Approximate values: calculated results with some random noise added.

The approximate r²SCAN (Ansatz, on a learned potential's structure, mesh ang: 23) result for the E_seg per defect of a Mo Σ3(111) grain boundary with a vacancy at the tight site is about -3.4 eV.
As for ZrSe3 on InSe (remark: this method failed a lab check: barrier for holes), the VBO (InSe relative to ZrSe3) with approximate r²SCAN+rVV10 with HSE06 band edges comes out at -0.55 eV.
In this work, the VBO (Ag5SbS4 relative to BN) for Cmc21 Ag5SbS4(010) on P63/mmc BN(0001) at the approximate r²SCAN+rVV10 with HSE06 band edges level is 0.3 eV.
Property: VBO (MoO3 relative to MoS2); system: 1L-MoS2/1L-MoO3 (remark: unreliable, as it has next to no gap; this method failed a lab check: barrier for holes); approximate r²SCAN+rVV10 with HSE06 band edges value: about -2.84 eV.
In approximate HSE06, the binding energy of the complex (neutral defects, positive = bound) associated with La on Hf's site next to W on Hf's site in HfZrO4 (Pc, an ordered alloy) is about 3.5 eV.
System: the interface of ZnSe1−xTex (x = 0.75) with CdSe, coherently strained to (001)-oriented ZnTe; functional: approximate HSE06+SOC; CBO (CdSe relative to ZnSe0.25Te0.75): -1.2 eV.
Within the approximate PBE0 approximation, the binding energy of the complex (La_Hf^+ + Ti_Hf^+ → (La_Hf-Ti_Hf)^2+, positive = bound) for La on Hf's site next to Ti on Hf's site in HfZrO4 (Pc, an ordered alloy) (remark: the host may rearrange around La_Hf–Ti_Hf(+2); the host may rearrange around La_Hf(+1)) takes the value about 0.48 eV.
Checked the approximate dielectric-dependent hybrid+SOC CBO (BiScO3 relative to LaGa0.25Sc0.75O3) for the interface of LaGaxSc1−xO3 (x = 0.25) with BiScO3, coherently strained to (001)-oriented LaGa0.25Sc0.75O3 (remark: this method failed a lab check: barrier for electrons) and got about -2.01 eV.
Our approximate HSE06 estimate of the Ec − ε(-/0) for a carbon–gold defect pair (C_i–Au_Si) in diamond cubic Si (remark: Au_Si–C_i(-1) can rearrange into a lower defect; Au_Si–C_i can rearrange into a lower defect) is 0.54 eV.
For a system consisting of Hf2Si deposited on Si(111), with segregated B (remark: this method failed its lab check), the approximate r²SCAN with HSE06 band edges n-SBH is about 0.79 eV.
Approximate HSE06 puts the metastable donor ionization energy (0/+) for a lithium–silicon defect pair (Li_i–Si_Hf) in monoclinic HfO2 (P21/c, no. 14) at about 1.04 eV.
Modelling a-Ti0.50Si0.50/Si contact sample #1 with Si-site S in the film (site #2, neighbors 5 × Ti, 3 × Si) with approximate r²SCAN (Ansatz, on VASP's structure, cells: 2), one finds that the shift in the Schottky barrier for electrons is -0.1 eV.
Evaluating the band line-up shift (GaAs minus Ge) for the oxygen interstitial defect at the interface formed by GaAs on the (001) face of germanium (1.55×10¹⁴ per cm²) (remark: a nearly equal site gives another shift) with approximate r2SCAN gives 0.06 eV.
The approximate r2SCAN number for the ideal work of separation with unrelaxed surfaces of crystalline Nb3MoN4 on amorphous HfO2 (remark: a learned potential made the glass) is about 1.98 J/m^2.
In the approximate r2SCAN description of Pd in W at 400 K, the solute segregation energy at the strongest trapping site is -2.0 eV.
Approximate r2SCAN | Zr on Hf's site next to a vacancy of O in monoclinic HfO2 (P21/c) | lowest total energy found for defects 4.98 Å apart minus that of the nearest pair in the +2 charge state | about 0.00 eV
